Estimated by a model fitted to DFT

Compound; Functional; Remark; Result
TaB2(10-12) on top of BeSe(110); ML-predicted r²SCAN+rVV10; this method failed a lab check: work of separation; separation work 1.24 J/m^2
Ba3SnO(100) on top of IrSi(011); ML-predicted r²SCAN+rVV10; -; separation work 2.09 J/m^2
NiSb(10-11) on top of LaSe(100); ML-predicted r²SCAN+rVV10; -; separation work 1.87 J/m^2
ZrN(100) on top of ZrTe(11-20); ML-predicted r²SCAN+rVV10; -; separation work 1.54 J/m^2
Nb4N5(100) on top of ZnAl2S4(100); ML-predicted r²SCAN+rVV10; this method failed a lab check: work of separation; separation work 1.33 J/m^2
Ti3B4(001) on top of HoRh(100); ML-predicted r²SCAN+rVV10; -; separation work 4.19 J/m^2
P4/mmm TlAlF4(001) on Pm-3m ScF3(100); ML-predicted r²SCAN+rVV10; -; separation work 0.23 J/m^2
tetragonal MoO2(001) on top of YZn(100); ML-predicted r²SCAN+rVV10; -; separation work 4 J/m^2
WN(10-10) on top of Ir2P(111); ML-predicted r²SCAN+rVV10; -; separation work 2.1 J/m^2
rock-salt NbN(100) on top of Sc2C(0001); ML-predicted r²SCAN+rVV10; -; separation work 2.53 J/m^2
CuAl(11-2) on top of Cu2ZnGeSe4(101); ML-predicted r²SCAN+rVV10; this method failed a lab check: work of separation; separation work 1.55 J/m^2
Cu2GeTe3(121) on top of ThTe(111); ML-predicted r²SCAN+rVV10; -; separation work 2.74 J/m^2
Pt2Si(101) on top of RbHoO2(10-14); ML-predicted r²SCAN+rVV10; this method failed a lab check: work of separation; separation work 1.05 J/m^2
SrZn2As2(0001) on top of Ac2O3(0001); ML-predicted r²SCAN+rVV10; -; separation work 1.43 J/m^2
film of Cu(001) on C40-structured TaSi2(11−21); ML-predicted r²SCAN+rVV10; this method has passed no lab check, and failed one on pairs that react; ideal work of separation (W_sep) 3.18 J/m^2
Fm-3m K2Te(110) on R32 Ga7Te10(01-12); ML-predicted r²SCAN+rVV10; -; separation work 0.59 J/m^2